Surrogate-model predictions

[ML-estimated HSE06] cubic BAs (space group F-43m), Hf on B's site next to Mo on B's site: pairing energy (energy cost of separating the pair) for (Hf_B–Mo_B)[2+] from Hf_B[1+] + Mo_B[1+] = -0.1 eV
[ML-predicted HSE06] o-hafnium(IV) oxide (space group #29), pair made of substitutional Al on the Hf site and vanadium in an interstitial position: pairing energy (energy cost of separating the pair) for (Al_Hf–vanadium_i)[2−] from Al_Hf[1−] + vanadium_i[1−] = 0.3 eV
[ML-estimated HSE06] bixbyite diindium trioxide, S-vacancy pair (S_O–Vac_In): pairing energy (energy cost of separating the pair) for (S_O–Vac_In)[1−] from S_O[0] + Vac_In[1−] = 3.19 eV
[ML-estimated HSE06] beta-carborundum, Ga-C pair (Ga_Si–C_i): pairing energy (energy cost of separating the pair) for neutral defects = 2.04 eV
[ML-estimated HSE06] gallium mononitride, Ag-Zn pair (Ag_Ga–Zn_Ga): pairing energy (energy cost of separating the pair) for (Ag_Ga–Zn_Ga)[0] from Ag_Ga[0] + Zn_Ga[0] = 0.54 eV
[ML-estimated HSE06] wurtzite AlN (space group P63mc), Cd on Al's site next to Mg on Al's site: pairing energy (energy cost of separating the pair) for EF = Ev + Eg/2 = -0.6 eV
[ML-predicted HSE06] monoclinic indium gallium zinc oxide (space group #10), Hf-Be pair (Hf_In–Be_i), ordered alloy: pairing energy (energy cost of separating the pair) for n-type limit, EF = Ec = -0.54 eV
[ML-HSE06] α-aluminum(III) oxide, Fe-Zr pair (Fe_Al–Zr_Al): pairing energy (energy cost of separating the pair) for (Fe_Al–Zr_Al)[1−] from Fe_Al[1−] + Zr_Al[0] = 0.84 eV
[estimated HSE06] HfZrO4 (space group Pc), C on O's site next to interstitial Cr, an ordered alloy: pairing energy (energy cost of separating the pair) for (C_O–Cr_i)[1−] from C_O[2−] + Cr_i[1+] = 1.39 eV
[ML-estimated HSE06] zinc-blende SiGe (space group #216), Al-Be pair (Al_Si–Be_Ge), ordered alloy: pairing energy (energy cost of separating the pair) for n-type limit, EF = Ec = -1.01 eV
[ML-predicted HSE06] β-trisilicon tetranitride (space group #176), As-P pair (As_N–P_Si): pairing energy (energy cost of separating the pair) for (As_N–P_Si)[3−] from As_N[0] + P_Si[3−] = 1.78 eV
[ML-estimated HSE06] β-Ga2O3 (space group C2/m), C on O's site next to Y on Ga's site: pairing energy (energy cost of separating the pair) for neutral defects = -0.67 eV
[estimated HSE06] wurtzite ZnO (space group P63mc), P on O's site next to Si on Zn's site: pairing energy (energy cost of separating the pair) for EF = Ev + Eg/2 = 1.17 eV
[ML-predicted HSE06] low quartz (silicon(IV) oxide), S-Y pair (S_O–Y_Si): pairing energy (energy cost of separating the pair) for (S_O–Y_Si)[1−] from S_O[0] + Y_Si[1−] = 0.52 eV
[surrogate HSE06] indium monophosphide, As-F pair (As_In–F_i): pairing energy (energy cost of separating the pair) for (As_In–F_i)[0] from As_In[1+] + F_i[1−] = 0.52 eV
[ML-predicted HSE06] baddeleyite (zirconium(IV) oxide), Mo-Li pair (Mo_Zr–Li_i): pairing energy (energy cost of separating the pair) for (Mo_Zr–Li_i)[0] from Mo_Zr[1−] + Li_i[1+] = 0.45 eV